# Predictions of a model fitted to DFT for known or invented materials

Task: estimate the ML-r²SCAN+U+rVV10 result for AgSCl₆ (C2/c).
Answer: m_h 4.8 m_e

Task: estimate the ML-DFT-r2SCAN result for a dilute Ba solute in Nb (Im-3m).
Answer: dissolution energy from the elemental solute 4.02 eV

Q: What does ML-r²SCAN+rVV10 give for CuHfSnO5 (Cmc21)?
A: The electron band mass is 6.0 m_e.

Task: estimate the ML-DFT-r2SCAN result for Y₄PdZn₂Ga (R-3m).
Answer: compression modulus 74 GPa

Task: estimate the ML-DFT-r2SCAN result for the (2-1-12) surface of Cr2WO6 (P-31m).
Answer: E_vac − E_VBM 5.83 eV

Q: What does ML-r²SCAN+rVV10 give for monolayer α-In₂Se₃ (tetrahedral In down) in contact with Zn (0001)?
A: The unrelaxed work of separation W_sep is 0.33 J m⁻².

Task: estimate the ML-r²SCAN+rVV10 result for monolayer MoSSe (Se side down) in contact with TiSe₂.
Answer: unrelaxed work of separation W_sep 0.28 J m⁻²

Q: What does ML-DFT-HSE06 give for antisite Te on the Be sublattice in CaBe₂ZnTe₄ (Cmcm) (remark: further charges may be stable)?
A: The ε(+1/0) − E_v is 0.37 eV.

Task: estimate the ML-DFT-r2SCAN result for Ca₃In₂Cl₁₂ (P4/mbm).
Answer: isotopically pure average lattice thermal conductivity at 300 K (r2SCAN, BTE) 0.51 W/(m K)

Task: estimate the ML-DFT-r2SCAN result for Sr₈NiAg₂ (C2/m).
Answer: shear modulus 7.9 GPa

Q: What does ML-DFT-r2SCAN give for the BeIn₃SbTe₄ (01-1) surface (P1)?
A: The surface energy per unit area is 0.34 J m⁻².

Q: What does ML-r²SCAN+U+rVV10 give for the Cs₃SrBr₅ (110) surface (I4/mcm) (from the bulk band edges)?
A: The E_vac − E_VBM is 6.00 eV.

Q: What does ML-PBEsol + spin-orbit coupling give for YZrSn (P-62m)?
A: The ρ(300 K) is 94 μΩ-cm.

Q: What does ML-DFT-r2SCAN give for CaAgIn₄ (Cmcm)?
A: The shear modulus is 20.3 GPa.

Q: What does ML-DFT-HSE06 give for Eu₂Th₃Fe₆Co₉ (P-31m)?
A: The estimated VBM–CBM gap is 0.00 eV.

Task: estimate the ML-DFT-r2SCAN result for RbTlO₂ (R-3m).
Answer: shear modulus 34.0 GPa